{"compound": "Ce3 Li1 Na4 Se8", "space_group": "R-3m, #166", "method": "ML-r2SCAN+rVV10", "remark": "without LO-TO splitting", "top zone-centre optical mode [cm⁻¹]": 220}
{"compound": "Ir1 Ni2 Pt1(11-20)", "space_group": "R-3, #148", "method": "ML-DFT (r2SCAN)", "E_vac − EF [eV]": 4.9}
{"compound": "Ge1 O2 Si2", "space_group": "P42/mnm, #136", "method": "ML-DFT (r2SCAN)", "ΔHf [eV atom⁻¹]": -1.6}
{"compound": "Al1 Hf2 P1", "space_group": "Cmcm, #63", "method": "ML-DFT (r2SCAN)", "ħω_p [eV]": 3.3}